Rough figures, taken from calculations and perturbed at random

cassiterite (tin(IV) oxide), (Ga(Sn) + Ta(Sn)) complex by approximate HSE06 => pairing energy (Ga(Sn)^{0} + Ta(Sn)^{+} ⇌ (Ga(Sn)–Ta(Sn))^{+}, positive = bound) 0.09 eV
C-type yttrium sesquioxide, (Ge(Y) + V(O)) complex by approximate HSE06 => charge-state transition level (+/−) referenced to the VBM 4.54 eV
ordered Hf0.5Zr0.5O2 in No. 7, (La(Hf) + Sr(Hf)) complex, alloy in an ordered configuration by approximate HSE06 => pairing energy (La(Hf)^{-} + Sr(Hf)^{2-} ⇌ (La(Hf)–Sr(Hf))^{3-}, positive = bound) -0.61 eV
bixbyite diindium trioxide, (F(O) + V(O)) complex by approximate HSE06 => pairing energy (Fermi energy at mid-gap, positive = bound) -0.47 eV
monoclinic hafnium(IV) oxide in No. 14, (Al(Hf) + Mg(Hf)) complex by approximate HSE06 => pairing energy (Al(Hf)^{-} + Mg(Hf)^{2-} ⇌ (Al(Hf)–Mg(Hf))^{3-}, positive = bound) -0.15 eV
zinc monoxide (ZnO) in No. 186, Zr hopping between interstitial positions, wurtzite, charge state +4 by approximate r2SCAN (remark: In r2SCAN another form that isn't compact lies up to 0.4 eV below the one that the barrier counts from) => migration barrier within the (0 0 1) plane 1.22 eV
indium gallium zinc oxide (InGaZnO4) in No. 10, (F(O) + Li(Zn)) complex, alloy in an ordered configuration by approximate HSE06 => charge-state transition level (2+/+) referenced to the VBM -0.14 eV
monoclinic ZrO2 in P21/c, Mg on Zr's site next to Si on Zr's site by approximate HSE06 (remark: the host may rearrange around Mg_Zr–Si_Zr(0)) => pairing energy (neutral pair from neutral constituents, positive = bound) 0.68 eV